# ML estimates for materials that may not exist

formula & functional & remark & threshold shift [V] \\
\hline
amorphous SiO$_{2}$/HfO$_{2}$ gate stack with 75% Lu–25% Cs oxide dipole layer & ML-r2SCAN meta-GGA & a learned potential made the glass; this method failed a lab check; the HfO2 is largely crystalline & -0.63 \\